Compound	Theory	Remark	Work of separation [J/m²]
Pt(111) deposited on TiSi-terminated Mn5Si3-type Ti5Si3(10−11)	ML-r2SCAN+rVV10	this method failed a lab check	5.05
Au(111) deposited on B-type pentoxide-type Nb2O5(110)	ML-r2SCAN+rVV10	this method failed a lab check	0.68
Pd(111) deposited on fluorite-type CoSi2(111)	ML-r2SCAN+rVV10	this method failed a lab check	4.19
Ni(001) on W2C(111) (ζ-Fe2N structure)	ML-r2SCAN+rVV10	this method failed a lab check	4.21
Cr(110) on O-ended PdCoO2(0001) (delafossite structure)	ML-r2SCAN+rVV10	this method failed a lab check	4.27
Cd(0001) deposited on fluorite-type CdF2(111)	ML-r2SCAN+rVV10	this method failed a lab check	0.56
NiAl(110) deposited on Si-terminated A15-type V3Si(111)	ML-r2SCAN+rVV10	this method failed a lab check	3.27
Sr(001) on ScN(001) (rock salt structure)	ML-r2SCAN+rVV10	this method failed a lab check	0.69
Ni(111) on IrSi(011) (MnP structure)	ML-r2SCAN+rVV10	this method failed a lab check	3.78
Cd(0001) deposited on olivine-type BeAl2O4(101)	ML-r2SCAN+rVV10	this method failed a lab check	0.67
Sn(100) on V-ended V3Si(111) (A15 structure)	ML-r2SCAN+rVV10	this method failed a lab check	2.71
CuZn(110) deposited on spinel-type MgGa2O4(001)	ML-r2SCAN+rVV10	this method failed a lab check	0.70